Within ML-r²SCAN+rVV10 with HSE06 band edges, cubic AlAs(100) contacted by cubic Pb(110) (remark: this method failed a lab check) is found to have an Ec − EF at the interface of 1.0 eV.
Within ML-r²SCAN+rVV10 with HSE06 band edges, tetragonal LaCuOSe(101) contacted by hexagonal Ti2AlC(0001) (remark: this method failed a lab check) is found to have an Ec − EF at the interface of 0.9 eV.
Within ML-r²SCAN+rVV10 with HSE06 band edges, trigonal Mg3Nb6O11(01-12) contacted by trigonal Ti6O(0001) (remark: this method failed a lab check) is found to have an Ec − EF at the interface of 0.5 eV.
tetragonal MgF2(110) contacted by cubic Co2MnSi(110) was studied in ML-r²SCAN+rVV10 with HSE06 band edges (remark: this method failed a lab check), where its Ec − EF at the interface equals 2.9 eV.
Within ML-r²SCAN+rVV10 with HSE06 band edges, cubic Lu2O3(110) contacted by trigonal Ti2O(0001) (remark: this method failed a lab check) is found to have an Ec − EF at the interface of 1.1 eV.
Within ML-r²SCAN+rVV10 with HSE06 band edges, P-6m2 WC(10-10) on Fm-3m PbS(100) (remark: this method failed a lab check) is found to have an Ec − EF at the interface of 0.4 eV.
Within ML-r²SCAN+rVV10 with HSE06 band edges, monoclinic SrGa4O7(110) contacted by cubic Au(110) (remark: this method failed a lab check) is found to have an Ec − EF at the interface of 1.7 eV.
Within ML-r²SCAN+rVV10 with HSE06 band edges, hexagonal WSe2(0001) contacted by hexagonal Zr5Ge3(10-10) (remark: this method failed a lab check) is found to have an Ec − EF at the interface of 0.5 eV.
Within ML-r²SCAN+rVV10 with HSE06 band edges, tetragonal AgInS2(101) contacted by tetragonal Hf3Si2(110) (remark: this method failed a lab check) is found to have an Ec − EF at the interface of 0.1 eV.
Within ML-r²SCAN+rVV10 with HSE06 band edges, hexagonal In2Se3(10-10) contacted by trigonal Sb2Te(0001) (remark: this method failed a lab check) is found to have an Ec − EF at the interface of 0.6 eV.
Within ML-r²SCAN+rVV10 with HSE06 band edges, orthorhombic Bi2SiO5(110) contacted by hexagonal MnSb(10-10) (remark: this method failed a lab check) is found to have an Ec − EF at the interface of 1.0 eV.
Pmmn RuB2(110) on P-421m BaTe3(100) was studied in ML-r²SCAN+rVV10 with HSE06 band edges (remark: this method failed a lab check), where its Ec − EF at the interface equals 0.8 eV.
orthorhombic BaPdS2(010) contacted by cubic TaN(100) was studied in ML-r²SCAN+rVV10 with HSE06 band edges (remark: this method failed a lab check), where its Ec − EF at the interface equals 0.2 eV.
Within ML-r²SCAN+rVV10 with HSE06 band edges, rhombohedral MgCN2(01-12) contacted by hexagonal Pd2Si(0001) (remark: this method failed a lab check) is found to have an Ec − EF at the interface of 2.5 eV.
orthorhombic GeF2(011) contacted by tetragonal W5Si3(101) was studied in ML-r²SCAN+rVV10 with HSE06 band edges (remark: this method failed a lab check), where its Ec − EF at the interface equals 2.7 eV.
hexagonal SrAgP(10-14) contacted by cubic Au(100), fit 2 was studied in ML-r²SCAN+rVV10 with HSE06 band edges (remark: this method failed a lab check), where its Ec − EF at the interface equals 0.9 eV.
Within ML-r²SCAN+rVV10 with HSE06 band edges, monoclinic HfSe3(001) contacted by hexagonal Os(0001) (remark: this method failed a lab check) is found to have an Ec − EF at the interface of 0.0 eV.
Within ML-r²SCAN+rVV10 with HSE06 band edges, cubic BeS(110) contacted by tetragonal Nb4O5(201) (remark: this method failed a lab check) is found to have an Ec − EF at the interface of 1.6 eV.
tetragonal Cu2ZnGeSe4(103) contacted by cubic RuAl(110) was studied in ML-r²SCAN+rVV10 with HSE06 band edges (remark: this method failed a lab check), where its Ec − EF at the interface equals 0.2 eV.
tetragonal Ca4Sb2O(001) contacted by orthorhombic Cr3C2(001) was studied in ML-r²SCAN+rVV10 with HSE06 band edges (remark: this method failed a lab check), where its Ec − EF at the interface equals 0.2 eV.
Cmcm YGe(010) on R-3c AlF3(10-14) was studied in ML-r²SCAN+rVV10 with HSE06 band edges (remark: this method failed a lab check), where its Ec − EF at the interface equals 2.5 eV.
Within ML-r²SCAN+rVV10 with HSE06 band edges, cubic CsH(100) contacted by cubic NiAl(110), fit 2 (remark: this method failed a lab check) is found to have an Ec − EF at the interface of 1.7 eV.
Within ML-r²SCAN+rVV10 with HSE06 band edges, TiO2(112) [I41/amd] contacted by tetragonal Mo2N(001) (remark: this method failed a lab check) is found to have an Ec − EF at the interface of 0.2 eV.
Within ML-r²SCAN+rVV10 with HSE06 band edges, rhombohedral CaCN2(11-20) contacted by cubic ScPt3(100) (remark: this method failed a lab check) is found to have an Ec − EF at the interface of 2.5 eV.
Within ML-r²SCAN+rVV10 with HSE06 band edges, rhombohedral BaSnF6(11-20) contacted by orthorhombic TaB(010) (remark: this method failed a lab check) is found to have an Ec − EF at the interface of 0.6 eV.
orthorhombic SrZnO2(101) contacted by cubic RuAl(100), fit 2 was studied in ML-r²SCAN+rVV10 with HSE06 band edges (remark: this method failed a lab check), where its Ec − EF at the interface equals 1.1 eV.
trigonal SiO2(10-10) contacted by orthorhombic ScSi(010) was studied in ML-r²SCAN+rVV10 with HSE06 band edges (remark: this method failed a lab check), where its Ec − EF at the interface equals 3.0 eV.
Within ML-r²SCAN+rVV10 with HSE06 band edges, cubic Mg2Si(111) contacted by orthorhombic Ni2Si(100) (remark: this method failed a lab check) is found to have an Ec − EF at the interface of 0.2 eV.
trigonal BaMg2As2(10-11) contacted by tetragonal Mn2Au(001) was studied in ML-r²SCAN+rVV10 with HSE06 band edges (remark: this method failed a lab check), where its Ec − EF at the interface equals 0.4 eV.
Within ML-r²SCAN+rVV10 with HSE06 band edges, Pmmn Cu3Sn(100) on I-42m Cu2CdGeSe4(001) (remark: this method failed a lab check) is found to have an Ec − EF at the interface of 0.1 eV.
Within ML-r²SCAN+rVV10 with HSE06 band edges, orthorhombic Ca2Ga2O5(010) contacted by cubic YMg(110) (remark: this method failed a lab check) is found to have an Ec − EF at the interface of 0.3 eV.
Within ML-r²SCAN+rVV10 with HSE06 band edges, Pm-3m BaNbO3(100) on P4mm BaTiO3(100) (remark: this method failed a lab check) is found to have an Ec − EF at the interface of 0.1 eV.